The numbers that follow are not calculations or measurements: all are machine-learned estimates of what the specified method would give. Some random noise has been added.

In the surrogate HSE description of a cadmium atom occupying a gallium lattice site neighboring a carbon atom occupying an arsenic lattice site in zincblende gallium arsenide, the pairing energy (> 0 is attractive) for neutral defects is about 0.66 eV.
Modelling a carbon atom occupying a boron lattice site adjacent to an interstitial iron atom in h-boron nitride (P6₃/mmc, #194) with surrogate HSE, one finds that the pair binding energy (positive means attraction) for neutral defects is 1.6 eV.
The E$_{b}$ (neutral defects, isolated defects minus complex) that surrogate HSE assigns to a Bi-for-N substitution paired with B at an interstitial site in β-Si$_{3}$N$_{4}$ is -0.3 eV.
With surrogate HSE, the pairing energy (positive means attraction) for neutral defects for Cd on Zn's site next to Si on Zn's site in wurtzite ZnO (P63mc) is about 1.2 eV.
Surrogate HSE | a pair made of Cl at an interstitial site and Mo at an interstitial site in tetragonal STO (I4/mcm) | association energy for neutral pair from neutral constituents (positive = bound) | about 3.39 eV
The short answer is that the surrogate HSE pair binding energy for neutral pair from neutral constituents (energy cost of separating the pair) for a germanium–copper defect pair (Ge_Ti–Cu_Ti) in antiferrodistortive TiSrO3 is 0.2 eV.
